Predictions of a model fitted to DFT for known or invented materials

Q: What does ML-r2SCAN with HSE06 band edges give for Ge(111) contacted by Er5Ga3 (remark: this method failed a lab check; 4f levels left out)?
A: The n-type Schottky barrier height is 0.37 eV.

Q: What does ML-r2SCAN with HSE06 band edges give for ScRu on ZnSe(110) (remark: this method failed a lab check)?
A: The n-type Schottky barrier height is 0.54 eV.

Q: What does ML-r2SCAN with HSE06 band edges give for V3B2 on In2AsP(110) (remark: this method failed a lab check)?
A: The n-type Schottky barrier height is -0.10 eV.

Q: What does ML-r2SCAN with HSE06 band edges give for AlGaAs2(110) contacted by TiIr (remark: this method failed a lab check)?
A: The n-type Schottky barrier height is 0.76 eV.

Q: What does ML-r2SCAN with HSE06 band edges give for Pd5B2 on diamond(110) (remark: this method failed a lab check)?
A: The n-type Schottky barrier height is 4.22 eV.

Task: estimate the ML-r2SCAN with HSE06 band edges result for Hf2Ga on InGaAs2(001) (remark: this method failed a lab check).
Answer: n-type Schottky barrier height -0.13 eV

Task: estimate the ML-r2SCAN with HSE06 band edges result for diamond(110) contacted by TaSn2 (remark: this method failed a lab check).
Answer: n-type Schottky barrier height 4.26 eV

Task: estimate the ML-r2SCAN with HSE06 band edges result for Ge(110) contacted by TiN (remark: this method failed a lab check).
Answer: n-type Schottky barrier height 0.65 eV

Task: estimate the ML-r2SCAN with HSE06 band edges result for O-terminated diamond(110) contacted by V3Sn (remark: this method failed a lab check).
Answer: n-type Schottky barrier height 3.20 eV

Q: What does ML-r2SCAN with HSE06 band edges give for In2AsP(001) contacted by YIn (remark: this method failed a lab check)?
A: The n-type Schottky barrier height is -0.35 eV.

Task: estimate the ML-r2SCAN with HSE06 band edges result for BAs(001) contacted by Au3In (remark: this method failed a lab check).
Answer: n-type Schottky barrier height 1.39 eV

Q: What does ML-r2SCAN with HSE06 band edges give for β-Ga2O3(100) contacted by YZn (remark: this method failed a lab check)?
A: The n-type Schottky barrier height is 0.03 eV.

Q: What does ML-r2SCAN with HSE06 band edges give for InAlAs2(110) contacted by PdGa (remark: this method failed a lab check)?
A: The n-type Schottky barrier height is 0.63 eV.

Q: What does ML-r2SCAN with HSE06 band edges give for SiGe(100) contacted by RuO2 (remark: this method failed a lab check)?
A: The n-type Schottky barrier height is 0.70 eV.

Q: What does ML-r2SCAN with HSE06 band edges give for InP(100) contacted by ScRh3 (remark: this method failed a lab check)?
A: The n-type Schottky barrier height is 0.27 eV.

Q: What does ML-r2SCAN with HSE06 band edges give for GaN(10-10) contacted by ScRu (remark: this method failed a lab check)?
A: The n-type Schottky barrier height is 0.83 eV.

Q: What does ML-r2SCAN with HSE06 band edges give for N-terminated diamond(100) contacted by TaRh3 (remark: this method failed a lab check)?
A: The n-type Schottky barrier height is 3.25 eV.

Task: estimate the ML-r2SCAN with HSE06 band edges result for GaN(10-10) contacted by Mo3Os (remark: this method failed a lab check).
Answer: n-type Schottky barrier height 0.96 eV

Task: estimate the ML-r2SCAN with HSE06 band edges result for CoZn13 on Si(001) (remark: this method failed a lab check).
Answer: n-type Schottky barrier height 0.52 eV

Q: What does ML-r2SCAN with HSE06 band edges give for Si(100) contacted by WC, with interfacial C (remark: this method failed a lab check)?
A: The n-type Schottky barrier height is 0.50 eV.

Task: estimate the ML-r2SCAN with HSE06 band edges result for c-BN(001) contacted by Ho (remark: this method failed a lab check; 4f levels left out).
Answer: n-type Schottky barrier height 3.46 eV

Task: estimate the ML-r2SCAN with HSE06 band edges result for RuB2 on InAlP2(110) (remark: this method failed a lab check).
Answer: n-type Schottky barrier height 0.96 eV

Q: What does ML-r2SCAN with HSE06 band edges give for TiSe on Ga2AsSb(001) (remark: this method failed a lab check)?
A: The n-type Schottky barrier height is 0.28 eV.

Q: What does ML-r2SCAN with HSE06 band edges give for α-Ga2O3(0001) contacted by Ti3Pt (remark: this method failed a lab check)?
A: The n-type Schottky barrier height is -0.04 eV.